Rough figures, taken from calculations and perturbed at random

Crystal, Symmetry, System, Functional, Binding energy (positive if they attract) (between neutral defects) [eV]
3C-SiC, -, B_Si-P_Si associate, approximate HSE06, 1.85
diamond cubic Si, Fd-3m, C_Si-C_Si associate, approximate HSE06, -1.87